rhombohedral Cs₂CuMgF₆ [R3c, #161]
functional: ML-r²SCAN shifted to the HSE06 gap
photovoltaic efficiency limit of a 0.5 μm film from direct optical transitions: 0.1 %

orthorhombic Mg₆Bi₂PSb [Cmc2₁, #36]
functional: ML-r²SCAN shifted to the HSE06 gap with spin–orbit coupling
photovoltaic efficiency limit of a 0.5 μm film from direct optical transitions: 15.1 %

tetragonal Na₃P₇ [P4₁, #76]
functional: ML-r²SCAN+rVV10 shifted to the HSE06 gap
photovoltaic efficiency limit of a 0.5 μm film from direct optical transitions: 5.9 %

tetragonal SrCoF₄ [I4₁/a, #88]
functional: ML-r²SCAN+U shifted to the HSE06 gap
photovoltaic efficiency limit of a 0.5 μm film from direct optical transitions: 0.0 %